Surrogate-model predictions

| Crystal | Theory | Remark | Work of separation [J/m²] |
|---|---|---|---|
| TaTe2(20-1) on a Nb3Au(111) substrate | surrogate r2SCAN+rVV10 | - | 2.26 |
| Cmcm TaB(010) on Cmcm ScSi(111) | surrogate r2SCAN+rVV10 | - | 3.95 |
| Sn(100) on an As2S3(010) substrate | surrogate r2SCAN+rVV10 | this method failed a lab check: work of separation | 0.33 |
| FeSe2(010) on a trigonal GeO2(01-11) substrate | surrogate r2SCAN+rVV10 | - | 1.18 |
| MgSc2S4(110) on a ScNiSb(110) substrate | surrogate r2SCAN+rVV10 | - | 1.61 |
| Fm-3m DyH2(110) on P6/mmm BaAg5(11-21) | surrogate r2SCAN+rVV10 | - | 1.46 |
| Fm-3m Au(100) on P4/nmm LiOH(001) | surrogate r2SCAN+rVV10 | this method failed a lab check: work of separation | 0.36 |
| Pm-3m LaPb3(111) on Fm-3m PaN(100) | surrogate r2SCAN+rVV10 | - | 1.6 |
| Ti5Si4(001) on a Ba2ZrO4(001) substrate | surrogate r2SCAN+rVV10 | this method failed a lab check: work of separation | 1.42 |
| bcc W(100) on a SrHfO3(101) substrate | surrogate r2SCAN+rVV10 | this method failed a lab check: work of separation | 2.15 |
| Fe(110) on a PtSi(111) substrate | surrogate r2SCAN+rVV10 | this method has passed no lab check, and failed one on pairs that react | 3.5 |
| NbIr3(110) on an Al(111) substrate | surrogate r2SCAN+rVV10 | - | 5.33 |